crystalline Ru₃Pd gate on amorphous HfO₂; ML-DFT-r2SCAN (remark: a learned potential made the glass); unrelaxed Wad 1.43 J m-2
Al₃La gate on amorphous HfO₂; ML-DFT-r2SCAN (remark: a learned potential made the glass); unrelaxed Wad 2.18 J m-2
crystalline Zr₃TaN₄ gate on amorphous ZrO₂, with 2 O/nm² at the interface; ML-DFT-r2SCAN (remark: a learned potential made the glass); unrelaxed Wad 4.54 J m-2
largely disordered Hf₃Sc gate on amorphous Al₂O₃, with 2 O/nm² at the interface; ML-DFT-r2SCAN (remark: a learned potential made the glass); unrelaxed Wad 3.98 J m-2
crystalline Hf₃Al gate on amorphous ZrO₂; ML-DFT-r2SCAN (remark: a learned potential made the glass); unrelaxed Wad 4.38 J m-2
CHf gate on amorphous SiO₂; ML-DFT-r2SCAN (remark: a learned potential made the glass); unrelaxed Wad 1.19 J m-2
Ba₃Ca gate on amorphous HfO₂, with 7 O/nm² at the interface; ML-DFT-r2SCAN (remark: a learned potential made the glass); unrelaxed Wad 2.98 J m-2
largely disordered Al₃Pt gate on amorphous ZrO₂, with 7 O/nm² at the interface; ML-DFT-r2SCAN (remark: a learned potential made the glass); unrelaxed Wad 3.45 J m-2
crystalline MoNbN₂ gate on amorphous ZrO₂, with 4.5 O/nm² at the interface; ML-DFT-r2SCAN (remark: a learned potential made the glass); unrelaxed Wad 4.26 J m-2
crystalline HfAlC₂ gate on amorphous Al₂O₃; ML-DFT-r2SCAN (remark: a learned potential made the glass); unrelaxed Wad 2.94 J m-2
Hf₃Ni gate on amorphous SiO₂; ML-DFT-r2SCAN (remark: a learned potential made the glass); unrelaxed Wad 3.07 J m-2
MgRh gate on amorphous HfSiO₄; ML-DFT-r2SCAN (remark: a learned potential made the glass); unrelaxed Wad 1.60 J m-2
crystalline Ti₃MoN₄ gate on amorphous Al₂O₃, with 7 O/nm² at the interface; ML-DFT-r2SCAN (remark: a learned potential made the glass); unrelaxed Wad 3.71 J m-2
crystalline Sb₃TlN₄ gate on amorphous Al₂O₃; ML-DFT-r2SCAN (remark: a learned potential made the glass); unrelaxed Wad 0.92 J m-2
crystalline Ta₃ZrC₄ gate on amorphous Al₂O₃; ML-DFT-r2SCAN (remark: a learned potential made the glass); unrelaxed Wad 1.40 J m-2
Cr3Ru on amorphous HfO2 with 4.5 O/nm² between them; ML-DFT-r2SCAN (remark: a learned potential made the glass); unrelaxed Wad 2.90 J m-2
Hf₃Bi gate on amorphous HfO₂; ML-DFT-r2SCAN (remark: a learned potential made the glass); unrelaxed Wad 2.29 J m-2
Re₃Mn gate on amorphous HfO₂; ML-DFT-r2SCAN (remark: a learned potential made the glass); unrelaxed Wad 2.85 J m-2
crystalline Nb3HfC4 on amorphous HfO2 with 2 O/nm² between them; ML-DFT-r2SCAN (remark: a learned potential made the glass); unrelaxed Wad 3.37 J m-2
largely disordered HfW on amorphous HfSiO4; ML-DFT-r2SCAN (remark: a learned potential made the glass); unrelaxed Wad 3.26 J m-2
crystalline NbZrN₂ gate on amorphous HfSiO₄; ML-DFT-r2SCAN (remark: a learned potential made the glass); unrelaxed Wad 1.03 J m-2
AgTa on amorphous SiO2; ML-DFT-r2SCAN (remark: a learned potential made the glass); unrelaxed Wad 0.44 J m-2
Lu₃Tc gate on amorphous HfO₂; ML-DFT-r2SCAN (remark: a learned potential made the glass); unrelaxed Wad 3.70 J m-2
crystalline WAlN₂ gate on amorphous HfSiO₄; ML-DFT-r2SCAN (remark: a learned potential made the glass); unrelaxed Wad 1.87 J m-2
Mo3Ca on amorphous ZrO2; ML-DFT-r2SCAN (remark: a learned potential made the glass); unrelaxed Wad 2.91 J m-2
Tc₃Pt gate on amorphous Al₂O₃; ML-DFT-r2SCAN (remark: a learned potential made the glass); unrelaxed Wad 1.87 J m-2
largely disordered IrCd gate on amorphous ZrO₂, with 2 O/nm² at the interface; ML-DFT-r2SCAN (remark: a learned potential made the glass); unrelaxed Wad 2.33 J m-2
Ir3Ni on amorphous Al2O3 with 4.5 O/nm² between them; ML-DFT-r2SCAN (remark: a learned potential made the glass); unrelaxed Wad 1.66 J m-2
largely disordered Ni₃Hf gate on amorphous HfSiO₄; ML-DFT-r2SCAN (remark: a learned potential made the glass); unrelaxed Wad 2.62 J m-2
Sr3Co on amorphous Al2O3 with 7 O/nm² between them; ML-DFT-r2SCAN (remark: a learned potential made the glass); unrelaxed Wad 2.27 J m-2
crystalline MoWC₂ gate on amorphous Al₂O₃; ML-DFT-r2SCAN (remark: a learned potential made the glass); unrelaxed Wad 0.96 J m-2
IrW gate on amorphous ZrO₂; ML-DFT-r2SCAN (remark: a learned potential made the glass); unrelaxed Wad 3.04 J m-2